Ta₃Au contact to ZnS(001) | ML-r²SCAN with HSE06 band edges (remark: this method failed a lab check) | electron barrier 1.2 eV
Zr₅Te₄ contact to 3C-SiC(001) | ML-r²SCAN with HSE06 band edges (remark: this method failed a lab check) | electron barrier 0.4 eV
ScSi on AlGaN2(000-1) | ML-r²SCAN with HSE06 band edges (remark: this method failed a lab check) | electron barrier 1.7 eV
VZn3 on O-terminated diamond(001) | ML-r²SCAN with HSE06 band edges (remark: this method failed a lab check) | electron barrier 3.2 eV
MnSi contact to CdTe(001) | ML-r²SCAN with HSE06 band edges (remark: this method failed a lab check) | electron barrier 0.4 eV
HfB₂ contact to GaP(110) | ML-r²SCAN with HSE06 band edges (remark: this method failed a lab check) | electron barrier 1.0 eV
Ta₃B₄ contact to InP(110) | ML-r²SCAN with HSE06 band edges (remark: this method failed a lab check) | electron barrier 0.3 eV
TiNi on diamond(110) | ML-r²SCAN with HSE06 band edges (remark: this method failed a lab check) | electron barrier 4.3 eV
V3Sn on GaP(001) | ML-r²SCAN with HSE06 band edges (remark: this method failed a lab check) | electron barrier 1.2 eV
MoB contact to AlN(0001) | ML-r²SCAN with HSE06 band edges (remark: this method failed a lab check) | electron barrier 2.8 eV
VPd₂ contact to β-Ga₂O₃(2̄01) | ML-r²SCAN with HSE06 band edges (remark: this method failed a lab check) | electron barrier 0.1 eV
IrGa contact to O-terminated diamond(110) | ML-r²SCAN with HSE06 band edges (remark: this method failed a lab check) | electron barrier 3.8 eV
TiRu contact to ZnS(001) | ML-r²SCAN with HSE06 band edges (remark: this method failed a lab check) | electron barrier 1.0 eV
Zr₃Ga₂ contact to InAlP₂(001) | ML-r²SCAN with HSE06 band edges (remark: this method failed a lab check) | electron barrier 1.0 eV
YGa₆ contact to 3C-SiC(110) | ML-r²SCAN with HSE06 band edges (remark: this method failed a lab check) | electron barrier 0.7 eV
ScGa₂ contact to AlAs(110) | ML-r²SCAN with HSE06 band edges (remark: this method failed a lab check) | electron barrier 0.7 eV
Ta₃Sb contact to AlSb(001) | ML-r²SCAN with HSE06 band edges (remark: this method failed a lab check) | electron barrier 1.1 eV
RuO₂ contact to InP(110) | ML-r²SCAN with HSE06 band edges (remark: this method failed a lab check) | electron barrier 0.4 eV
Rh₂Ge contact to SiGe(110) | ML-r²SCAN with HSE06 band edges (remark: this method failed a lab check) | electron barrier 0.8 eV
NbRh on O-terminated diamond(110) | ML-r²SCAN with HSE06 band edges (remark: this method failed a lab check) | electron barrier 3.3 eV
Zr₃In contact to CdTe(110) | ML-r²SCAN with HSE06 band edges (remark: this method failed a lab check) | electron barrier 0.0 eV
ScIn3 on AlSb(001) | ML-r²SCAN with HSE06 band edges (remark: this method failed a lab check) | electron barrier 0.7 eV
MoNi₄ contact to ZnTe(001) | ML-r²SCAN with HSE06 band edges (remark: this method failed a lab check) | electron barrier 1.5 eV
Au₃Zn contact to Ga₂AsP(001) | ML-r²SCAN with HSE06 band edges (remark: this method failed a lab check) | electron barrier 1.3 eV